Q: What does ML-r2SCAN+rVV10 with HSE06 band edges give for a Ta2Si(101) contact on Rb2Se3(010) (remark: this method failed a lab check)?
A: The φBn is 0.3 eV.

Q: What does ML-r2SCAN+U give for rhombohedral NiPdLu2O6 (nickel palladium lutetium oxide) (R3)?
A: The modulus of rigidity is 69 GPa.